Compound & Symmetry & Method & Interband part of Im ε(ω) at a photon energy of 3 eV \\
\hline
monoclinic Co$_{18}$GaSi$_{2}$Se$_{6}$S$_{9}$ & C2/m & ML-r²SCAN & 10.0 \\
tetragonal Ag$_{6}$Ge$_{6}$Sb$_{3}$Pd$_{23}$ & P4/mmm & ML-r²SCAN & 10.3 \\